Properties predicted by machine learning for known or invented materials (not first-principles results)

formula, symmetry, system, theory, remark, ionisation energy [eV]
gadolinium tantalum oxide (Gd2TaO5), "P-1, No. 2", "(010) slab, from the bulk band edges", ML-r2SCAN, -, 2.8
calcium iridium fluoride (CaIrF6), "P-31c, No. 163", "(10-12) slab, from the bulk band edges", ML-HSE06, -, 8.5
thorium oxide (ThO2), "Pnma, No. 62", "(001) slab, from the bulk band edges", ML-r²SCAN+rVV10, -, 5.3
Zn2Be2TeSe3 (011), "Pc, No. 7", from the bulk band edges, ML-r2SCAN, -, 5.8
Sr4Hf4O11, Pm, "(100) surface, from the bulk band edges", ML-HSE06, -, 3.0
calcium gallium oxide (CaGa2O4), "Pna2_1, No. 33", "(100) slab, from the bulk band edges", ML-r2SCAN, -, 6.8
Sc7Zn2I2Cl12 (001), "Cm, No. 8", from the bulk band edges, ML-HSE06, -, 4.4
rubidium gadolinium sulfide (RbGdS2), "R-3m, No. 166", "(01-15) slab, from the bulk band edges", ML-HSE06, -, 5.1
calcium silver fluoride (CaAg2F6), "P-1, No. 2", "(011) slab, from the bulk band edges", ML-HSE06, -, 9.2
ScAg3P2S8 (110), "C2/c, No. 15", from the bulk band edges, ML-HSE06, -, 6.5
In2GeSe5 (010), "Cmc2_1, No. 36", from the bulk band edges, ML-r²SCAN+rVV10, -, 6.1
Rb2K2ZrPo4 (104), "I4_1/acd, No. 142", from the bulk band edges, ML-r2SCAN, -, 4.0
Rb7Ba7Y9MoO26 (0001), "R3m, No. 160", from the bulk band edges, ML-HSE06, -, 2.0
KNaSrNb2V2O12 (111), "P-1, No. 2", from the bulk band edges, ML-r2SCAN, -, 6.9
gold vanadium oxide (AuVO4), "I4_1/amd, No. 141", "(100) slab, from the bulk band edges", ML-r2SCAN, -, 7.9
SrCaFeNbO6 (210), "F-43m, No. 216", from the bulk band edges, ML-HSE06, -, 6.4
PCrO3, R-3, "(01-12) surface, from the bulk band edges", ML-r²SCAN+U, -, 5.2
Mo2O5F2 (001), "Cm, No. 8", from the bulk band edges, ML-r²SCAN+rVV10, -, 9.1
lanthanum oxide (La2O3), "Pbcn, No. 60", "(111) slab, from the bulk band edges", ML-r2SCAN, -, 5.1
Rb3Ca2LaUCl15 (0001), "P6_3/mmc, No. 194", from the bulk band edges, ML-r²SCAN+U+rVV10, -, 6.4
palladium gallium molybdenum oxide (PdGa2Mo3O12), "P-1, No. 2", "(100) slab, from the bulk band edges", ML-r²SCAN+U, -, 6.6
cesium samarium sulfide (CsSmS2), "R-3m, No. 166", "(10-11) slab, from the bulk band edges", ML-r²SCAN+rVV10, 4f levels left out, 4.3
B6H8ClCuN2 (201), "C2/c, No. 15", from the bulk band edges, ML-HSE06, -, 6.1
bismuth tantalum oxide (BiTaO4), "P2/c, No. 13", "(100) slab, from the bulk band edges", ML-HSE06, -, 5.7
NaCd4In2AgSe2S6, Cm, "(100) surface, from the bulk band edges", ML-r²SCAN+rVV10, -, 5.5
potassium yttrium actinium oxide (K3YAc2O6), "C2/m, No. 12", "(10-1) slab, from the bulk band edges", ML-HSE06, -, 4.4
Sr2Ni3O4Cl2 (001), "I4/mmm, No. 139", from the bulk band edges, ML-HSE06, -, 6.5
Be4Te3Se, I41/acd, "(001) surface, from the bulk band edges", ML-r²SCAN+rVV10, -, 5.5
gallium telluride (Ga2Te3), "Imm2, No. 44", "(100) slab, from the bulk band edges", ML-HSE06, -, 5.3
chalcopyrite MgGeP2 (101), -, from the bulk band edges, ML-r2SCAN, -, 4.7
bismuth molybdenum oxide (Bi6MoO12), "R-3, No. 148", "(0001) slab, from the bulk band edges", ML-HSE06, -, 6.2
magnesioferrite (MgFe2O4), -, "(210) slab, from the bulk band edges", ML-r2SCAN, -, 6.0